Machine-learning estimates, not calculations

formula, functional, remark, work of separation [J/m²]
C40-structured TaSi2(0001) with a TiAl(101) overlayer, ML-estimated r2SCAN+rVV10, "this method has passed no lab check, and failed one on pairs that react", 4.32
ZrB2(10-11) on Ta5N6(0001), ML-estimated r2SCAN+rVV10, -, 3.14
TiO2(101) (anatase type) with a Be(0001) overlayer, ML-estimated r2SCAN+rVV10, this method failed a lab check: a work of adhesion's change between two substrates, 0.9
Pm-3m RuAl(111) on Fm-3m NiSi2(110), ML-estimated r2SCAN+rVV10, -, 4.43
Ti3SiC2(0001) on Ta5N6(0001), ML-estimated r2SCAN+rVV10, -, 3.26
PdCoO2(01-15) on SiO2(001) (I-42d), ML-estimated r2SCAN+rVV10, this method failed a lab check: work of separation, 1.9
Cu(110) on GeS(100), ML-estimated r2SCAN+rVV10, this method failed a lab check: work of separation, 1.41
P63/mmc NbSe2(0001) on Fd-3m LaRh2(111), ML-estimated r2SCAN+rVV10, -, 2.02
Ni3Sn4(001) on BaPd(010), ML-estimated r2SCAN+rVV10, -, 1.24
ZnSe(110) on SnF4(001), ML-estimated r2SCAN+rVV10, -, 0.19
Cmcm NbB(010) on P63/mmc Cr2AlC(0001), ML-estimated r2SCAN+rVV10, -, 4.94
Pt3Sn(111) on ZrN(001) (rock salt structure), ML-estimated r2SCAN+rVV10, "this method has passed no lab check, and failed one on pairs that react", 2.88